Estimates, from a fitted model

ML-estimated highest phonon frequency [meV]
Ba₂OF₂ is 35.1
Mg₂Mn(WS₄)₂ is 56.2
NaGdSe₂ is 23.1
Ni₄HgTe₅ is 28.2
ZnAuCl₂ is 42.6
TiMn₃O₈ (Ia-3, no. 206) is 96.3
Sr3NiNb2O9 is 104
K₂NaYCl₆ is 36.1
TlCoBr₄ is 30.8
PbW₀.₉Te₀.₁O₄ is 115
In2Sn2O7 is 95.6
Hf3C (P42/n) is 74.2
Sr₄CoO₆ is 70.4
SrFe₂C₂O₈ is 181
Tm₂MnCdO₆ is 81.9
K₃MnH₅ is 150